Learned estimates of DFT results for known or invented materials (not first-principles results)

K2CdHfSe4 (space group #15) | ML-G0W0 with spin-orbit coupling | estimated band gap Eg 2.97 eV
Na4Ti5O12 (space group #12) | ML-hybrid DFT (HSE06) | estimated band gap Eg 4.53 eV
La2AlInO8 (space group #73) | ML-DD-r²SCANH with spin-orbit coupling | estimated band gap Eg 5.35 eV
KRbGeOS2 (space group #12) | ML-hybrid DFT (HSE06) | estimated band gap Eg 4.07 eV
Eu6PtI10 (space group P-1) | ML-hybrid DFT (HSE06) | estimated band gap Eg 1.63 eV
MgNiZnSn (space group #216) | ML-hybrid DFT (HSE06) | estimated band gap Eg 0.00 eV
Na2SnGeI3Cl3 (space group #2) | ML-DD-r²SCANH with spin-orbit coupling | estimated band gap Eg 2.99 eV
Zn11ScGe11O33(BO3) (space group #1) | ML-hybrid DFT (HSE06) | estimated band gap Eg 4.28 eV
Al7S10 (space group #155) | ML-hybrid DFT (HSE06) | estimated band gap Eg 3.79 eV
SbMnI4 (space group #10) | ML-hybrid DFT (HSE06) | estimated band gap Eg 2.52 eV
C6O2N4F6 (space group #2) | ML-hybrid DFT (HSE06) | estimated band gap Eg 4.38 eV
Li2AgPS4 (space group #31) | ML-hybrid DFT (HSE06) | estimated band gap Eg 3.46 eV